| formula | space group | theory | remark | result |
|---|---|---|---|---|
| GaO₃Si | P3̄1m | ML-DFT-r2SCAN | - | bulk elastic modulus 162 GPa |
| non-crystalline Ti₁₆.₈Sn₁₁.₈Zn₇.₁O₆₄.₃ | - | ML-r2SCAN+rVV10 | a learned potential made the glass | density (d) 5.23 g/cm³ |
| CsSb₂Sn₂ | R3̄m | ML-r2SCAN+rVV10 | - | estimated bandgap 0.00 eV |
| (101̄0)-oriented IrPd₆Sb₂ surface | P6̄2m | ML-DFT-r2SCAN | - | specific surface energy 1.19 J m-2 |
| BaSn0.25Ti0.75O3/BaTiO3 on BaSnO3(001) | - | an ML model of a dielectric-dependent hybrid + spin-orbit coupling | this method failed a lab check | valence band discontinuity ΔE_v (positive if higher in the first layer) -0.26 eV |
| rhombohedral BaTiO₃ (112̄0)/Cs₂PbCl₆ (100) interface | - | ML-r2SCAN+rVV10 | this method failed a lab check | work of interfacial separation 0.30 J m-2 |
| β-(In₀.₁₂₅Ga₀.₈₇₅)₂O₃/β-(Al₀.₇₅In₀.₂₅)₂O₃ heterostructure on β-Ga₂O₃(001) | - | an ML model of a dielectric-dependent hybrid + spin-orbit coupling | this method failed a lab check | conduction band discontinuity ΔE_c (positive if higher in the second layer) 0.95 eV |
| Ca₂GeN₄Zr | P2 | ML-DFT-r2SCAN | - | average lattice thermal conductivity κ_L at 300 K without isotope scattering (Boltzmann transport equation, r2SCAN) 6.4 W/m·K |